# Predictions of a model fitted to DFT for possibly hypothetical materials (not simulated directly)

rhombohedral Ra7Ge(BO3)6 (R-3) by ML-HSE06 => reflectance below the gap 0.07
monoclinic La3InGa2N6 (Cc) by ML-r2SCAN => reflectance below the gap 0.21
cubic strontium indium oxide (Fd-3m) by ML-r2SCAN => reflectance below the gap 0.10
tetragonal ordered Fr2Al0.5In0.5CuTe3 (I-42m) by ML-r2SCAN and r2SCAN+rVV10 => reflectance below the gap 0.18